Estimated by a model fitted to DFT

ML-estimated r2SCAN+rVV10 gives a film of V5Si3(101) on Nb4AlC3(0001) a work of interfacial separation of 4.49 J/m2. ML-estimated r2SCAN+rVV10 predicts that a film of TaSi2(0001) on Mo(110) has a work of interfacial separation of 4.95 J/m2.